Surrogate-model predictions

According to ML-HSE06, the nearest-neighbour configuration of the As_N substitutional defect and Si occupying one Al site in 2H-AlN (remark: shallow levels aren't counted) has a thermodynamic charge transition level (+1/-1) from the valence band of 5.07 eV.
At the ML-estimated HSE06 level, the nearest-neighbour configuration of the Be_Hf substitutional defect and interstitial Fe in monoclinic HfO2 in P21/c (remark: shallow levels aren't counted) shows a transition level for +3/+2 relative to the VBM of 0.27 eV.